Crystal, Symmetry, Theory, Result
Ca2LaP6, P6/mmm, ML-r²SCAN, interband ε2 (1 eV) 10
ScFe2Ru2, P4/nmm, ML-r²SCAN, resistivity times mean free path 17 ×10⁻¹⁶ Ω m²